Estimates, from a fitted model

Columns: ML-estimated band gap [eV]; ML-estimated highest phonon frequency [cm⁻¹]; ML-estimated compression modulus [gigapascals]; ML-estimated Debye θ [kelvin]; ML-estimated static dielectric constant
Se7Si2: 1.8, 480, 13.2, 160, 7.3
Sr3La3(Co3O7)2: 1.6, 620, 117, 380, 21.2
Al0.72In0.28P: 2.4, 450, 82, 430, 10.3
KNaPrNbO5: 4.3, 790, 76, 380, 17.3
HoSc3Sr2O8: 5.5, 670, 148, 520, 19.3
tetragonal AlAgGeSe4 [#82]: 2.2, 360, 37.7, 210, 9.8
Na2.92Ag0.08OBr: 3.2, 390, 31.5, 320, 9.0
Sr3MgZn8N8: 1.8, 560, 120, 470, 20.4
F0.1Cl0.9S: 3.2, 650, 7.3, 150, 4.57
RbBaSb: 1.3, 120, 19.7, 140, 13.1
tetragonal Ba(AuSe)2 [#141]: 2.2, 220, 32.6, 120, 12.9
Ca1.61Gd0.39CoO4: 1.4, 700, 134, 450, 15.6
CoMnBO4: 2.1, 1200, 144, 520, 10.1
Sr2GdInSe5: 2.3, 240, 45.5, 210, 14.9
Tb2Zr2O7: 4.7, 770, 170, 520, 34.2
Na2CaI0.05P3.95O12: 7.1, 1200, 51, 470, 6.5